| Formula | Space group | Case | Method | Remark | Result |
|---|---|---|---|---|---|
| tetragonal Ir2FeCuCa2 | No. 136 | - | ML-DFT-r2SCAN | - | maximum local moment m_max 3.10 Bohr magnetons |
| orthorhombic Y4LaSb5 | No. 71 | - | ML-DFT-r2SCAN | - | daylight transmittance of a 10 nm film 35.9 % |
| tetragonal Ga3Ni2Ir | No. 123 | - | ML-DFT-r2SCAN | - | T_Debye 329 K |
| NiAl(110) in contact with rock salt-type HfN(001) | - | - | ML-r2SCAN+rVV10 | this method failed a lab check | Young's contact angle 70 deg |
| amorphous Co69Si31 | - | - | ML-DFT-r2SCAN | a learned potential made the glass | mean coordination number 12.2 |
| trigonal Hf3GaCBi | No. 164 | - | ML-DFT-r2SCAN | - | lowest plasmon energy ħω_pl 17.0 eV |
| monoclinic KLa2BMoP4O18 | No. 4 | - | ML-r2SCAN shifted to the HSE06 gap | - | Δn(λ → ∞) 0.028 |
| cubic Os2Tm2O7 | No. 227 | at a temperature of 300 K | ML-DFT-r2SCAN | - | median relaxation time of heat-carrying phonons 16.1 ps |